Estimates for ideal, clean interfaces

## ScNi<sub>2</sub> (111) (Fd-3m) on top of Nb<sub>2</sub>AlC (0001) (P6<sub>3</sub>/mmc)
ML-predicted r²SCAN+rVV10 results
separation work: 5 J m⁻²

## PtSi (101) (Pnma) on top of RbAu (110) (Pm-3m)
ML-predicted r²SCAN+rVV10 results
remark: this method failed a lab check: work of separation
separation work: 1.3 J m⁻²

## NiMnSb (111) (F-43m) on top of LaMg<sub>3</sub> (100) (Fm-3m)
ML-predicted r²SCAN+rVV10 results
separation work: 2.3 J m⁻²

## YRh<sub>2</sub> (110) (Fd-3m) on top of LiGa (110) (Fd-3m)
ML-predicted r²SCAN+rVV10 results
separation work: 2.7 J m⁻²

## R32 Ni3S2(01-12) on Pm-3m ZrRu(100)
ML-predicted r²SCAN+rVV10 results
separation work: 4.3 J m⁻²

## P3121 BaZnO2(01-12) on I4/mmm Ba2ZrO4(001)
ML-predicted r²SCAN+rVV10 results
separation work: 0.8 J m⁻²

## C2/m TiO(001) on I41/amd Sn(110)
ML-predicted r²SCAN+rVV10 results
separation work: 1.6 J m⁻²

## NaTmS<sub>2</sub> (10-14) (R-3m) on top of ZnSe (110) (F-43m)
ML-predicted r²SCAN+rVV10 results
separation work: 0.5 J m⁻²

## SrHfO<sub>3</sub> (010) (Pnma) on top of SiSe<sub>2</sub> (110) (Ibam)
ML-predicted r²SCAN+rVV10 results
separation work: 0.4 J m⁻²

## Nb<sub>3</sub>B<sub>2</sub> (110) (P4/mbm) on top of Ca (110) (Fm-3m)
ML-predicted r²SCAN+rVV10 results
separation work: 2.4 J m⁻²

## PtGe (001) (Pnma) on top of MgTe<sub>2</sub>O<sub>5</sub> (010) (Pbcn)
ML-predicted r²SCAN+rVV10 results
remark: this method failed a lab check: work of separation
separation work: 0.8 J m⁻²

## Ni (111) (Fm-3m) on top of Ta<sub>2</sub>C (01-11) (P-3m1)
ML-predicted r²SCAN+rVV10 results
separation work: 4.2 J m⁻²

## LiPd (10-10) (P-6m2) on top of Al (110) (Fm-3m)
ML-predicted r²SCAN+rVV10 results
separation work: 4.1 J m⁻²

## I4/mcm Hf2Si(001) on Pbam Ru5Si3(010)
ML-predicted r²SCAN+rVV10 results
separation work: 4.8 J m⁻²

## RuAl(110) on TiO2(110) (brookite structure)
ML-predicted r²SCAN+rVV10 results
remark: this method failed a lab check: a work of adhesion's change between two substrates
ideal work of separation (W<sub>sep</sub>): 1.3 J m⁻²

## Cu<sub>3</sub>Ge (100) (Pmmn) on top of HoMg (100) (Pm-3m)
ML-predicted r²SCAN+rVV10 results
separation work: 2.6 J m⁻²

## Pnma TiSi(210) on R-3m LiPb(10-11)
ML-predicted r²SCAN+rVV10 results
separation work: 1.3 J m⁻²

## NiCl<sub>2</sub> (0001) (R-3m) on top of LaNbO<sub>4</sub> (110) (C2/c)
ML-predicted r²SCAN+rVV10 results
separation work: 0.4 J m⁻²

## PdCoO<sub>2</sub> (0001) (R-3m) on top of Ta<sub>2</sub>B (101) (I4/mcm)
ML-predicted r²SCAN+rVV10 results
separation work: 5.4 J m⁻²

## Im-3m Li(100) on P-31c Ti6O(10-10)
ML-predicted r²SCAN+rVV10 results
separation work: 2 J m⁻²

## P-4m2 Ga2AsP(100) [zincblende (110)] on I-43d Th3Sb4(110)
ML-predicted r²SCAN+rVV10 results
separation work: 1.1 J m⁻²

## Ccce AuSn4(001) on Fm-3m BaF2(111)
ML-predicted r²SCAN+rVV10 results
remark: this method failed a lab check: work of separation
separation work: 0.3 J m⁻²

## RuSb<sub>2</sub> (101) (Pnnm) on top of YN (100) (Fm-3m)
ML-predicted r²SCAN+rVV10 results
separation work: 1.4 J m⁻²

## FeNi (100) (P4/mmm) on top of Ni<sub>3</sub>Si (100) (Pm-3m)
ML-predicted r²SCAN+rVV10 results
separation work: 5 J m⁻²

## R-3m AgScO2(0001) on 4H SiC(0001)A
ML-predicted r²SCAN+rVV10 results
separation work: 2.6 J m⁻²

## Nb<sub>4</sub>AlC<sub>3</sub> (0001) (P6<sub>3</sub>/mmc) on top of ScPt<sub>3</sub> (110) (Pm-3m)
ML-predicted r²SCAN+rVV10 results
separation work: 5.3 J m⁻²

## TiRe (100) (Pm-3m) on top of GaN (10-10) (P6<sub>3</sub>mc)
ML-predicted r²SCAN+rVV10 results
remark: this method failed a lab check: work of separation
separation work: 3 J m⁻²

## Co<sub>2</sub>MnSi (111) (Fm-3m) on top of KCuO<sub>2</sub> (010) (Cmcm)
ML-predicted r²SCAN+rVV10 results
remark: this method failed a lab check: work of separation
separation work: 0.6 J m⁻²

## Gd<sub>2</sub>BiO<sub>2</sub> (103) (I4/mmm) on top of NiAl (110) (Pm-3m)
ML-predicted r²SCAN+rVV10 results
separation work: 1.4 J m⁻²

## Cu (111) on top of Na<sub>2</sub>O (111)
ML-predicted r²SCAN+rVV10 results
remark: this method failed a lab check: a work of adhesion's change between two substrates
ideal work of separation (W<sub>sep</sub>): 0.6 J m⁻²

## V<sub>3</sub>Ge (100) (Pm-3n) on top of Ca<sub>3</sub>SnO (100) (Pm-3m)
ML-predicted r²SCAN+rVV10 results
remark: this method failed a lab check: work of separation
separation work: 1.6 J m⁻²

## Pm-3m PrMg(110) on Im-3m Cr(110)
ML-predicted r²SCAN+rVV10 results
separation work: 2.5 J m⁻²